Machine-learning estimates, not calculations

surrogate r²SCAN+rVV10 run on La2SiO5(010)/MnO2(100) stack finished: work of separation = 1.11 J/m²
surrogate r²SCAN+rVV10 run on Pt(100)/W2B(211) stack finished: work of separation = 5.37 J/m²